{"formula": "Sr3Ga2O6 (110) surface", "sg": "Pmc21", "xc": "ML-DFT (r2SCAN)", "E_surf [J/m^2]": 0.99}
{"formula": "film of trigonal ZrS2(0001) on SiO2(001) (I-42d)", "xc": "ML-r2SCAN+rVV10 with HSE06 band edges", "valence band offset of ZrS2 with respect to SiO2 [eV]": 3.20}